Estimated by a model fitted to DFT

Calculations on cubic ScB<sub>12</sub>(100) on top of orthorhombic OsP<sub>2</sub>(010) with ML-estimated r²SCAN+rVV10 (remark: this method failed a lab check: work of separation) yield a work of separation of 2.99 J/m².

Calculations on P-1 Ca2V2O7(101) on R-3m AgScO2(01-12) with ML-estimated r²SCAN+rVV10 yield a work of separation of 0.71 J/m².

With ML-estimated r²SCAN+rVV10, we obtain for hexagonal GaS(0001) on top of tetragonal TbAsO<sub>4</sub>(100) a work of separation of 0.35 J/m².

With ML-estimated r²SCAN+rVV10, we obtain for monoclinic TaAs<sub>2</sub>(10-1) on top of cubic Co(111) a work of separation of 2.52 J/m².

Calculations on hexagonal Pd<sub>2</sub>Si(10-10) on top of orthorhombic NiGe(011) with ML-estimated r²SCAN+rVV10 yield a work of separation of 2.46 J/m².

Calculations on cubic Al(111) on top of tetragonal CuAlTe<sub>2</sub>(001) with ML-estimated r²SCAN+rVV10 (remark: this method failed a lab check: work of separation) yield a work of separation of 0.78 J/m².

With ML-estimated r²SCAN+rVV10, we obtain for cubic Nb<sub>3</sub>Sn(110) on top of tetragonal Mo<sub>3</sub>B<sub>2</sub>(110) a work of separation of 6.24 J/m².

Calculations on P213 PdGa(100) on Fd-3m LaRh2(100) with ML-estimated r²SCAN+rVV10 yield a work of separation of 2.89 J/m².

Calculations on monoclinic Pt<sub>3</sub>Si(10-1) on top of cubic ZnAl<sub>2</sub>O<sub>4</sub>(110) with ML-estimated r²SCAN+rVV10 (remark: this method failed a lab check: work of separation) yield a work of separation of 1.51 J/m².

Calculations on tetragonal Mo<sub>3</sub>B<sub>2</sub>(100) on top of orthorhombic FeAl<sub>3</sub>Si<sub>2</sub>(100) with ML-estimated r²SCAN+rVV10 yield a work of separation of 4.06 J/m².

Calculations on cubic LaCd(100) on top of cubic TaC(100) with ML-estimated r²SCAN+rVV10 yield a work of separation of 2.06 J/m².

With ML-estimated r²SCAN+rVV10, we obtain for trigonal CaZn<sub>2</sub>P<sub>2</sub>(10-11) on top of trigonal AgScSe<sub>2</sub>(10-14) a work of separation of 0.84 J/m².

With ML-estimated r²SCAN+rVV10, we obtain for Cmcm YSi(001) on Pm-3m CoAl(100) a work of separation of 4.16 J/m².

With ML-estimated r²SCAN+rVV10, we obtain for Fm-3m NiSi2(110) on Fd-3m ZrMo2(110) a work of separation of 4.14 J/m².

Calculations on orthorhombic PdGe(101) on top of rhombohedral KSmS<sub>2</sub>(0001) with ML-estimated r²SCAN+rVV10 (remark: this method failed a lab check: work of separation) yield a work of separation of 0.33 J/m².

With ML-estimated r²SCAN+rVV10, we obtain for cubic TbMg(110) on top of tetragonal Co<sub>2</sub>B(211) a work of separation of 3.35 J/m².

With ML-estimated r²SCAN+rVV10, we obtain for Pn-3m Cu2O(110) on Pnma LaYO3(001) a work of separation of 1.76 J/m².

With ML-estimated r²SCAN+rVV10, we obtain for Immm V3B4(001) on P4/mcc TaTe4(100) a work of separation of 2.23 J/m².

Calculations on R-3m NaErS2(0001) on F-43m GaAs(111)A with ML-estimated r²SCAN+rVV10 yield a work of separation of 0.59 J/m².

Calculations on tetragonal MoSi<sub>2</sub>(101) on top of cubic PrHg(110) with ML-estimated r²SCAN+rVV10 yield a work of separation of 2.57 J/m².

With ML-estimated r²SCAN+rVV10, we obtain for hexagonal NiAs(10-11) on top of tetragonal MoSi<sub>2</sub>(101) a work of separation of 2.72 J/m².

With ML-estimated r²SCAN+rVV10, we obtain for tetragonal ZrH<sub>2</sub>(112) on top of tetragonal Tb<sub>2</sub>O<sub>2</sub>Te(103) (remark: this method failed a lab check: work of separation) a work of separation of 1.54 J/m².

Calculations on tetragonal MnPt(001) on top of rhombohedral InSe(0001) with ML-estimated r²SCAN+rVV10 (remark: this method failed a lab check: work of separation) yield a work of separation of 1.3 J/m².

With ML-estimated r²SCAN+rVV10, we obtain for the Li(110)–N-ended Ta<sub>2</sub>N(0001) interface (remark: this method has passed no lab check, and failed one on pairs that react) a work of separation of 2.77 J/m².

Calculations on I41/a CaWO4(001) on I41/a CaMoO4(101) with ML-estimated r²SCAN+rVV10 yield a work of separation of 0.75 J/m².

With ML-estimated r²SCAN+rVV10, we obtain for hexagonal Cd(0001) on top of rhombohedral Ti<sub>5</sub>Al<sub>2</sub>C<sub>3</sub>(0001) a work of separation of 3.18 J/m².

With ML-estimated r²SCAN+rVV10, we obtain for TiSi<sub>2</sub>(021) [Cmcm] on top of cubic SrTe(100) (remark: this method failed a lab check: work of separation) a work of separation of 0.52 J/m².

Calculations on TaN(11-20) [P-6m2] on top of cubic BeTe(111)A with ML-estimated r²SCAN+rVV10 (remark: this method failed a lab check: work of separation) yield a work of separation of 1.79 J/m².

Calculations on cubic ZrRu(110) on top of hexagonal LaZn<sub>5</sub>(11-21) with ML-estimated r²SCAN+rVV10 yield a work of separation of 2.99 J/m².

With ML-estimated r²SCAN+rVV10, we obtain for trigonal Ti<sub>6</sub>O(10-10) on top of hexagonal TiSe(10-10) a work of separation of 2.69 J/m².

Calculations on Fd-3m LiGa(100) on P4/mmm NbRu(101) with ML-estimated r²SCAN+rVV10 yield a work of separation of 2.81 J/m².

Calculations on hexagonal NbSi<sub>2</sub>(0001) on top of hexagonal WS<sub>2</sub>(0001) with ML-estimated r²SCAN+rVV10 (remark: this method failed a lab check: work of separation) yield a work of separation of 0.66 J/m².